These calculated values have been blurred a little, so none is exact

{"formula": "wurtzite GaN", "case": "substitutional B on the Ga site paired with one O atom in place of a host N atom at nearest-neighbour distance", "xc": "approximate HSE06", "binding energy (positive if they attract) (between neutral defects) [eV]": 0.29}
{"formula": "monoclinic HfO2", "case": "Sr substituting for Hf paired with an interstitial H atom at nearest-neighbour distance", "xc": "approximate HSE06", "remark": "the host may rearrange around Sr_Hf(0)", "binding energy (positive if they attract) (between neutral defects) [eV]": 4.28}
{"formula": "β-Ga2O3", "case": "complex of In at a Ga site and Si on the Ga site", "xc": "approximate HSE06", "binding energy, neutral complex from neutral partners [eV]": -0.01}
{"formula": "θ-Al2O3", "sg": "C2/m", "case": "Ga_Al-Si_Al pair", "xc": "approximate HSE06", "binding energy (positive if they attract) (Fermi level at the conduction band's bottom) [eV]": 0.82}